{"compound": "AlₓGa₁₋ₓAs (x = 0.25)–GaAs₁₋ₓSbₓ (x = 0.125) heterointerface, strained to GaAs (110)", "method": "ML-HSE06+SOC", "remark": "this method failed a lab check", "hole barrier from the first layer into the second [eV]": -0.37}
{"compound": "Zn0.9375Cd0.0625Se/ZnS on GaAs0.375Sb0.625(001)", "method": "ML-HSE06+SOC", "remark": "this method failed a lab check", "hole barrier from the first layer into the second [eV]": 0.30}